Compound  Symmetry  Method  ħω_p [eV]
Sr4Zn3Sn4Ru  C2/m  ML-r²SCAN  2.4